Surrogate-model predictions

| Crystal | Case | Theory | Remark | Result |
|---|---|---|---|---|
| diamond | nearest-neighbour pair of the Be_C substitutional defect and an extra Cl atom between lattice sites | ML-predicted HSE06 | shallow levels aren't counted | transition level below conduction band (0/-1) 3.21 eV |
| SiGe, ordered as zinc blende (the real alloy is random) | C atom occupying a Ge site paired with a Li interstitial | ML-HSE06 | shallow levels aren't counted | energy of the +1/-1 transition below the conduction band bottom 0.05 eV |